Rough figures, taken from calculations and perturbed at random

approximate HSE06 predicts that the 1NN complex of one H atom in an interstitial position with a vacant O site in bixbyite Sc2O3 (remark: the atom fills the vacancy) has a neutral binding energy of 3.62 eV.
approximate HSE06 gives a nearest-neighbor pair of Ti on the Hf site and a C_O substitution in polar orthorhombic HfO2 in Pca21 a binding energy (positive if they attract) (C_O(-2) + Ti_Hf(-2) → C_O–Ti_Hf(-4)) of -1.04 eV.
approximate HSE06 predicts that the 1NN complex of substitutional N on the O site with Zn at a site normally held by Ga in InGaZnO4 in P2/m (an ordered alloy) (remark: N_O–Zn_Ga(+3) may not be converged; N_O(+4) may not be converged) has a reaction energy gain for N_O(+4) + Zn_Ga(-1) → N_O–Zn_Ga(+3) of 1.78 eV.
approximate HSE06 predicts that the Mg_Ga-V_O pair in beta-Ga2O3 in C2/m has a charge-conserving binding energy for Mg_Ga(-1) + v_O(+2) → Mg_Ga–v_O(+1) of 0.9 eV.